Estimates, from a fitted model

ML-estimated fundamental gap [electronvolts]
EuZn$_{1.9}$Mg$_{0.1}$As$_2$: 1.06
KFe$_2$O$_3$: 1.63
Pr3Ge2S8Br: 2.62
Na$_4$Cr$_2$Te$_2$S$_3$: 1.25
Ag$_2$S(I$_2$O$_7$)$_2$: 3.44
P4/nmm NdCdAsO: 1.72
Nd$_3$AgSiSe$_7$: 2.06
RbCrSeS: 1.60
TlAl$_{0.04}$In$_{0.96}$Te$_2$: 0.77
I$\bar{4}$2d BeSiP$_2$: 2.05
Cd$_2$GeS$_4$: 2.67
GaS$_6$Sc$_3$: 2.21
K$_2$TiBr$_6$: 1.76
K3PdSi2H13: 3.70
Pnma Na2ClGaO3: 4.50
CsCo$_2$B$_3$O$_7$: 3.42
CsBi$_{0.06}$Sb$_{1.94}$S$_4$: 1.91
MnH16C6Te2I2: 2.31
Ca5Sn1.8Ge0.2As6: 0.76
RbYHgS$_3$: 3.13
Sr3Hf2O7: 5.58
ScFe$_2$O$_4$: 0.73
Ag7AsO6: 1.46
Li$_{0.94}$Ag$_{0.06}$BiS$_2$: 0.79
OsBiS: 0.59
KSiAsO$_5$: 5.39
BaCsSbS$_3$: 2.59
Fm$\bar{3}$m PbTe$_{0.6}$Se$_{0.35}$S$_{0.045}$O$_{0.005}$: 0.29
SiCSCl$_2$: 4.56
Rb0.96Na0.04MnC3N3: 2.93
P2$_1$/c SbIrPbS$_4$: 1.04
AgSr$_2$S$_4$: 1.84